{"formula": "Zr2N2Te", "sg": "P42/nmc, #137", "xc": "ML-r2SCAN", "m_h* [m_0]": 0.44}
{"formula": "La2FeSbO6", "sg": "R3", "xc": "ML-r²SCAN+U", "m_h* [m_0]": 2.63}